## bcc W(110) contact to rhombohedral NaInSe<sub>2</sub>(10-14)
ML-r2SCAN+rVV10 with HSE06 band edges results
remark: this method failed a lab check
electron barrier: -0.11 eV

## vanadium trifluoride in P6<sub>3</sub>22
ML-r²SCAN results
electron effective mass: 10.5 electron masses

## Sc<sub>3</sub>CuHf<sub>2</sub> in Cm, (001) face
ML-r²SCAN results
surface energy: 1.49 J/m²

## LiGe<sub>2</sub>Br<sub>5</sub> in Imm2, at 300 K
ML-r2SCAN+rVV10 results
isotopically pure lattice thermal conductivity: 0.81 W/(m K)